At the ML-r2SCAN level, the (001) tetragonal KBaScSO6 surface (No. 129) shows an ionization potential of 3.69 eV.

According to ML-r2SCAN, Gd/Y site exchange in orthorhombic GdYO3 (No. 62) (charge: 0) has a formation energy of a pair of neighbouring anti-site defects of 0.25 eV.

According to ML-r2SCAN+rVV10, a-W–B–C (19 at.% W, 12 at.% B and 69 at.% C, 1.640 g/cm3) (remark: a learned potential made the glass) has a formation energy relative to the pure elements of 0.45 eV per atom.

According to ML-r2SCAN, Co–Zr–C metallic glass (64 at.% Co, 29 at.% Zr and 7 at.% C) (remark: a learned potential made the glass) has a density ρ of 7.88 g/cc.

At the ML model of the study of a defect (r2SCAN, against HSE06's band edges) level, the point defect Te_O in hexagonal La3WO6Cl3 (No. 176) (remark: further charges may be stable) shows a formation energy of the defect with the Fermi level at mid-gap, under growth conditions that favour it of 2.86 eV.

According to ML-PBEsol, Cr7Ge (Im-3m) has a bulk resistivity at room temperature of 55 μΩ·cm.

According to ML-r2SCAN, a film of Cr3Mo on amorphous zirconia (remark: a learned potential made the glass) has an unrelaxed W_sep of 3.18 J/m².

At the ML-r2SCAN level, the indium bismuthide/aluminum antimonide (110) interface shows an interface energy E_int of 0.40 J/m².

According to ML-HSE06, trigonal LiInMo3S8 (No. 156) has an ion-clamped dielectric constant of 8.9.

At the ML-r2SCAN+rVV10 level, the (0001) rhombohedral Sr2PAt surface (No. 166) shows an ionization potential of 4.90 eV.

According to ML-r2SCAN, Mo3Lu on amorphous ZrO2 with 2 O/nm² between them (remark: a learned potential made the glass; this method failed a lab check) has an effective work function of 3.69 eV.

According to ML-r2SCAN+rVV10 with HSE06 band edges, copper (100)/ML bismuth oxybromide (remark: this method failed a lab check) has an n-SBH of -0.51 eV.